Estimates, from a fitted model

# ML-estimated linear thermal expansion coefficient [10⁻⁶/K]; ML-estimated atomic volume [Å³]
LiTa<sub>2</sub>O<sub>4</sub> is 10, 11.15
Ni<sub>0.3</sub>Zn<sub>0.7</sub>Cr<sub>2</sub>O<sub>4</sub> (Fd-3m) is 6.6, 10.29
CaFe2P2O8F2 is 9, 11.84
Ni<sub>0.42</sub>Fe<sub>0.58</sub> (Fm-3m) is 11, 11.81
C10Mn10Fe40Pt40 is 10, 13.11
AgCdSb (I-4c2) is 22, 23.0
SrCrS4 is 14, 22.9
Rb<sub>2</sub>Zn<sub>3</sub>S<sub>4</sub> is 20, 24.0
LaFe<sub>3</sub>O<sub>6</sub> is 10, 12.35
Ca<sub>2</sub>Ho<sub>2</sub>NiO<sub>6</sub> is 12, 12.77
TmMgCuAgGe2 is 14, 18.14
Ti<sub>2</sub>Te<sub>4</sub>I<sub>2</sub>O<sub>11</sub> is 14, 17.14
Ba2Ti3SiBiO is 13, 23.1
Tm2Al6Ge5O22 is 3.1, 11.95
GdIn<sub>2</sub>SbP<sub>2</sub> is 9, 26.1
Al1.7793In0.1977Fe0.028Si0.995S5 is 9, 21.8
In<sub>4</sub>Pd<sub>3</sub>O<sub>12</sub> is 9, 11.22
Co0.05P0.95 is 10, 18.58
TiHfF<sub>6</sub> is -0.4, 16.96
ZrGa2O5 is 7.8, 11.44
Sr<sub>5</sub>Ce<sub>2</sub>O<sub>12</sub> is 13, 15.36
Ta<sub>3</sub>SiO is 7.5, 14.27
Ba<sub>0.2</sub>K<sub>0.8</sub>SbO<sub>3</sub> is 12, 14.84
Fe<sub>0.83</sub>Ni<sub>0.17</sub> is 11, 11.88
GdB2 (P6/mmm) is 7.9, 12.42
Na0.94Ti0.4Co0.6O2 (R-3m) is 12, 10.67
Gd<sub>4</sub>O<sub>12</sub>Si<sub>3</sub> is 7.6, 12.41
CdPr<sub>2</sub> is 14, 30.4
Ag<sub>0.96</sub>Cu<sub>0.04</sub> (Fm-3m) is 19, 16.87
SeI is 46, 35.6
Re<sub>3</sub>Cu<sub>2</sub>S<sub>6</sub> (C2/c) is 9, 17.59
Hf<sub>2</sub>MgN is 7.5, 16.63